Estimates, from a fitted model

# ML-estimated characteristic Debye temperature [K]; ML-estimated thermal conductivity k [W m⁻¹ K⁻¹]
Li3P2In 440, 5.4
MnH5S2IC6O4 230, 1.9
Mn5Si0.29P0.71B2 580, 10
GdO2N2 330, 3.0
Pb3NiPr5 170, 2.4
Zr3P3Cu4 400, 11
AuRb3Si4 200, 1.2
Eu3NaBrCl9 200, 1.1
Gd2Si9B3Mo3Ir2 430, 9
Mo6Rh6C 440, 16
As0.94Ge0.06S2 200, 2.2
LaAu0.0194Cu0.9506Sb2 230, 17
MgGd2SrO5 420, 1.9
Zr2Mn0.6Ni0.4 250, 5.7
Ta1.2Mn1.8 360, 8
AgOs2O6 350, 11